Task: estimate the ML-r2SCAN result for TaIr₃ on a Ga₂AsP (110) substrate.
Answer: specific interface energy γi 1.14 J/m^2

Task: estimate the ML-r2SCAN result for Rh₂Si on a GaP (100) substrate.
Answer: specific interface energy γi 0.92 J/m^2

Q: What does ML-r2SCAN give for RhSn₂ on a GaN (0001) substrate?
A: The specific interface energy γi is 1.56 J/m^2.

Q: What does ML-r2SCAN give for LaIr₅ on a Ge (100) substrate?
A: The specific interface energy γi is -0.75 J/m^2.

Q: What does ML-r2SCAN give for Zr₃Si₂ on an AlP (001) substrate?
A: The specific interface energy γi is 0.54 J/m^2.

Q: What does ML-r2SCAN give for Cr₃Si on an α-Ga₂O₃ (0001) substrate?
A: The specific interface energy γi is 1.05 J/m^2.

Task: estimate the ML-r2SCAN result for LaPd3 on InP(001).
Answer: specific interface energy γi -0.16 J/m^2

Task: estimate the ML-r2SCAN result for ZrB₂ on a ZnSe (110) substrate.
Answer: specific interface energy γi 1.21 J/m^2

Task: estimate the ML-r2SCAN result for TaV2 on ZnS(001).
Answer: specific interface energy γi 0.15 J/m^2

Task: estimate the ML-r2SCAN result for VPd₂ on an InAlP₂ (001) substrate.
Answer: specific interface energy γi 0.00 J/m^2

Task: estimate the ML-r2SCAN result for Nb₃Pt on a CdTe (001) substrate.
Answer: specific interface energy γi 0.93 J/m^2

Q: What does ML-r2SCAN give for Ti₃Cu₄ on an InP (110) substrate?
A: The specific interface energy γi is -0.64 J/m^2.